ML-r²SCAN predicts that Ni2Rh4ZrGe (P4/mmm) has a bulk modulus −V(∂P/∂V) of 216 GPa.
ML-r²SCAN+rVV10 gives lithium tetrachlorogallate (Pnna) a bulk modulus −V(∂P/∂V) of 17 GPa.
ML-r²SCAN predicts that In3Ba4Ge (Pc) has a bulk modulus −V(∂P/∂V) of 25 GPa.
ML-r²SCAN+rVV10 gives Nb2HoPrTe4S (R3m) a bulk modulus −V(∂P/∂V) of 74 GPa.
ML-r²SCAN+rVV10 gives Ca5Sb3 (P6_3/mcm) a bulk modulus −V(∂P/∂V) of 39 GPa.
ML-r²SCAN gives Ta4Zn5O15 (P-3c1) a bulk modulus −V(∂P/∂V) of 188 GPa.
ML-r²SCAN+rVV10 predicts that SrBa2Sb3Se6F3 (P-1) has a bulk modulus −V(∂P/∂V) of 31 GPa.
ML-r²SCAN+rVV10 predicts that BiCa (Fm-3m) has a bulk modulus −V(∂P/∂V) of 39 GPa.
ML-r²SCAN predicts that Al3Au2Sr4 (C2/m) has a bulk modulus −V(∂P/∂V) of 33 GPa.
ML-r²SCAN gives VCrCo3Rh3 (Pm-3m) a bulk modulus −V(∂P/∂V) of 199 GPa.
ML-r²SCAN gives LaAgSbAl (F-43m) a bulk modulus −V(∂P/∂V) of 68 GPa.
ML-r²SCAN predicts that Ti3SnRh12 (P4/mmm) has a bulk modulus −V(∂P/∂V) of 246 GPa.